Learned estimates of DFT results (not calculations).

When Fd-3m MgAl2O4(100) on P63/mmc MoTe2(0001) is calculated with ML-r2SCAN+rVV10, the shortest distance across is 2.98 Å.